Approximate values from a learned model for possibly hypothetical materials (not calculations).

1. KNbO3/LaInO3 heterojunction, strained to PbZr0.5Hf0.5O3 (001): an ML model of a dielectric-dependent hybrid+SOC (remark: this method failed a lab check) E_v(KNbO3) - E_v(LaInO3) 0.3 eV
2. N13H11FO4 (P-1): ML-HSE06 estimated band-gap energy 3.3 eV
3. In0.5625Ga0.4375As0.9375P0.0625/AlAsSb (62.5% Sb) heterojunction, strained to InP (001): ML-HSE06+SOC (remark: this method failed a lab check) E_v(In0.5625Ga0.4375As0.9375P0.0625) - E_v(AlAs0.375Sb0.625) -0.1 eV
4. NiZnLa2S5 (Ima2, #46), (101) surface plane, from the bulk band edges: ML-HSE06 ionization potential (IP) 5.9 eV
5. Mo3Zn2O8 (R-3m, #166): ML-r2SCAN bulk modulus 178 GPa
6. Sr2Al5PRh3 (C2/c, #15): ML-r2SCAN, quasi-harmonic to first order mean linear thermal expansion coefficient at room temperature from r2SCAN 10 ×10⁻⁶ K⁻¹
7. In2BaPbO6 (R3, #146): an ML model of an optimally tuned hybrid with spin-orbit coupling estimated band-gap energy 2.4 eV
8. N in an hcp Co matrix (T = 600 K): ML-r2SCAN Gibbs free energy of grain boundary segregation -0.5 eV
9. Ca2HfTiP4O16 (C2/c): ML-HSE06 estimated band-gap energy 4.4 eV
10. AlGaAs (6.25% Al)/InGaP (31.25% In) heterojunction, strained to Ge (110): ML-HSE06+SOC (remark: this method failed a lab check) E_v(Al0.0625Ga0.9375As) - E_v(In0.3125Ga0.6875P) 0.4 eV
11. CoF2(110) covered by Cd(0001): ML-r2SCAN+rVV10 with HSE06 band edges (remark: this method failed a lab check) φ_Bn 2.0 eV
12. ZrSrI6 (Cmmm, #65): ML-HSE06 estimated band-gap energy 2.3 eV
13. In4Te7Se3 (P2/m): ML-HSE06 estimated band-gap energy 1.2 eV
14. C13H13ClN2O2 (P21): ML-r2SCAN+rVV10 conduction-band effective mass 7 mₑ
15. CrLa3O6 (R-3, #148), (11-20) surface plane, from the bulk band edges: ML-HSE06 ionization potential (IP) 4.2 eV
16. AlAgCaF6 (P-31c, #163): ML-r2SCAN effective mass of a hole (m*_h) 10 mₑ